Throughout this document, values are a machine-learned model's estimates of what the named functional would produce, not calculations or measurements. Some random noise has been added.

In the surrogate HSE06 hybrid DFT description of Au on In's site next to interstitial Zn in CuAu-I ordered InGaAs2 (P-4m2, an ordered alloy), the pair binding energy (> 0 is attractive) for neutral defects is 1.5 eV.
For the Nb–Nb complex (Nb_{i}–Nb_{i}) in β-trisilicon tetranitride, surrogate HSE06 hybrid DFT gives the complex binding energy (neutral pair from neutral constituents, energy cost of separating the pair) as 1.89 eV.
Our surrogate HSE06 hybrid DFT estimate of the binding energy of the complex (neutral defects, energy cost of separating the pair) for interstitial Cu next to interstitial W in CuAu-I ordered InGaAs2 (P-4m2, an ordered alloy) is 0.5 eV.
For reference, the surrogate HSE06 hybrid DFT pair binding energy for neutral defects (positive = bound) for Si on O's site next to Zn on Be's site in wurtzite BeO (P63mc) is 0.0 eV.
Here the pairing energy for neutral defects (energy cost of separating the pair) for substitutional Sn on the Sc site next to substitutional Ru on the Sc site in cubic scandium(III) oxide (Ia-3) is given by surrogate HSE06 hybrid DFT as about 0.42 eV.
The surrogate HSE06 hybrid DFT result for the pair binding energy (energy of the isolated neutral defects minus that of the neutral pair) of an added Ti atom on top of the layer as a nearest neighbour of an extra W atom on the monolayer in 1L MoS₂ is 2.7 eV.
The surrogate HSE06 hybrid DFT value of the Eb (energy cost of separating the pair) for neutral pair from neutral constituents for Ca on N's site next to interstitial Zn in Si2N2O (Cmc21) is about 3.21 eV.
The surrogate HSE06 hybrid DFT number for the binding energy (positive if they attract) (between neutral defects) of the complex formed by a C vacancy defect and Si-site Mn in 4H-SiC is 3.1 eV.
The surrogate HSE06 hybrid DFT value of the binding energy (positive if they attract) (between neutral defects) for vanadium on Al's site next to interstitial Ta in zinc-blende AlAs (F-43m) is 2.1 eV.
This section concerns Bi on As's site next to N on As's site in zinc-blende AlAs (F-43m), whose E_bind (neutral defects, positive if bound) in surrogate HSE06 hybrid DFT is 0.8 eV.
Note that the surrogate HSE06 hybrid DFT binding energy (positive if they attract) (between neutral defects) for Mn on Mg's site next to interstitial Al in MgO (Fm-3m) is about 4.1 eV.
Estimated binding energy of the complex (isolated defects minus complex) for neutral defects for an As dopant on an In site complexed with Hf at an interstitial site in zinc blende InP (surrogate HSE06 hybrid DFT): 1.6 eV.
Note that the surrogate HSE06 hybrid DFT binding energy (positive if they attract) (between neutral defects) for a complex of the Fe interstitial and an As substitutional on W in 2H-tungsten(IV) sulfide (P6_3/mmc) is 1.76 eV.
In the surrogate HSE06 hybrid DFT description of Se on As's site next to Sn on Ga's site in zinc-blende GaAs (F-43m), the binding energy E_b (isolated defects minus complex) for neutral pair from neutral constituents is 0.2 eV.
